Machine-learning estimates, not calculations

4H-SiC (P63mc), nearest-neighbor pair of interstitial Na and a S_C substitution / ML-predicted HSE06 / binding energy for E_F pinned at the conduction band's bottom: 0.46 eV
HfZrO4 (Pc), Al at a Zr site paired with Ca substituting for Zr, an ordered alloy / estimated HSE06 / defect-pair binding energy for Al_Zr(-1) + Ca_Zr(0) → Al_Zr–Ca_Zr(-1): 1.15 eV
rock-salt MgO, one Cl atom in an interstitial position as a nearest neighbour of the As_O substitutional defect / ML-predicted HSE06 / complex binding energy, As_O(-1) + Cl_i(-1) → As_O–Cl_i(-2): 0.16 eV
low quartz (SiO2), complex of K substituting for Si and a single Hf atom replacing Si at nearest-neighbour separation / ML-HSE06 / binding energy (attraction positive) for Hf_Si(0) + K_Si(-1) → Hf_Si–K_Si(-1): 1.18 eV
wurtzite GaN (P63mc), Ge on Ga's site next to interstitial Be / surrogate HSE06 / complex binding energy with E_F at mid-gap: -1.04 eV
monoclinic HfO2 (P21/c), nearest-neighbour configuration of a single Be atom replacing Hf and one Ta atom in place of a host Hf atom / estimated HSE06 / reaction energy gain for Be_Hf(-2) + Ta_Hf(+1) → Be_Hf–Ta_Hf(-1): 0.74 eV
antiferrodistortive SrTiO3, Te substituting for O with one P atom in place of a host Ti atom as its nearest neighbour / estimated HSE06 / binding energy in the neutral charge state: 0.57 eV
silicon, substitutional Be on the Si sublattice next to a Ga_Si substitution / surrogate HSE06 / energy lowering upon pairing, Be_Si(-2) + Ga_Si(-1) + 2 h⁺ → Be_Si–Ga_Si(-1): 0.3 eV
zinc-blende GaAs, substitutional Fe on the Ga site with As occupying one Ga site as its nearest neighbour / ML-HSE06 / binding energy when E_F lies at the conduction band's bottom: 0.12 eV
quartz-type GeO2, Cl on O's site next to Mg on Ge's site / estimated HSE06 / pair binding energy (Cl_O(+1) + Mg_Ge(+1) → Cl_O–Mg_Ge(+2)): 1.19 eV
β-Ga2O3, complex of Mo at a Ga site and Ta on the Ga site / ML-HSE06 / binding energy (positive if they attract) (Mo_Ga(0) + Ta_Ga(+1) → Mo_Ga–Ta_Ga(+1)): 0.25 eV
cassiterite (SnO2), complex of N at an O site and Se replacing an O atom / estimated HSE06 / fixed-charge binding energy (q = +1): 1.04 eV
wurtzite ZnO (P63mc), Br substituting for O as a nearest neighbour of the P-on-Zn substitution / ML-estimated HSE06 / binding energy of the neutral pair: -0.32 eV
θ-Al2O3, Hf_Al-Zr_Al complex / ML-estimated HSE06 / binding energy at E_F = the conduction band's bottom: 0.99 eV
2H-MoS2 (P63/mmc), nearest-neighbor pair of a Re_Mo substitution and an As atom occupying a S site / surrogate HSE06 / pair binding energy for a Fermi level at mid-gap: 0.7 eV
zinc-blende ZnS (F-43m), nearest-neighbour configuration of a single Mg atom replacing Zn and interstitial H / ML-predicted HSE06 / binding energy for all-neutral constituents: 0.08 eV
diamond-cubic Ge, Al atom occupying a Ge site paired with In replacing a Ge atom / estimated HSE06 / defect-pair binding energy for Al_Ge(-1) + In_Ge(-1) + 2 h⁺ → Al_Ge–In_Ge(0): -0.12 eV
2H-WS2 (P63/mmc), 1NN complex of Li on the W sublattice with the K_i defect / ML-predicted HSE06 / binding energy for Li_W(-2) + K_i(+1) → Li_W–K_i(-1): 1.4 eV
crystalline InGaZnO4, with Ga and Zn ordered in rows, interstitial Na immediately neighbouring Ta on the Zn sublattice / ML-estimated HSE06 / binding energy (positive if they attract) (Ta_Zn(+2) + Na_i(+1) → Ta_Zn–Na_i(+3)): -0.6 eV
zinc-blende CdTe, extra, interstitial Fe atom beside a vacancy on the Te site / surrogate HSE06 / binding energy (attraction positive) for v_Te(+2) + Fe_i(+1) → v_Te–Fe_i(+3): -0.37 eV
bixbyite In2O3 (Ia-3), Be on In's site next to Ge on In's site / surrogate HSE06 / binding energy (positive if they attract) (Fermi level at the host's own trapped hole's level): -0.49 eV
cubic Y2O3 (Ia-3), Al on Y's site next to In on Y's site / ML-HSE06 / energy lowering upon pairing, Al_Y(0) + In_Y(-2) → Al_Y–In_Y(-2): 0.46 eV
2H-WSe2 (P63/mmc), Ta on the W sublattice in the first coordination shell of a single Mg atom replacing W / ML-HSE06 / energy released by the reaction Mg_W(-2) + Ta_W(-1) → Mg_W–Ta_W(-3): -0.93 eV
monoclinic ZrO2, N_O-Se_O pair / ML-predicted HSE06 / pair binding energy (N_O(+5) + Se_O(+2) → N_O–Se_O(+7)): -0.05 eV